Estimates for ideal, clean interfaces

We ran ML-r²SCAN+rVV10 on I4/mcm Pt3Ge(112) on Pnma Cr3C2(001) and found that its ideal work of separation is 3.95 J m-2.
We ran ML-r²SCAN+rVV10 on tetragonal ThSiO4(110) deposited on orthorhombic ZnSiN2(100) and found that its ideal work of separation is 1.3 J m-2.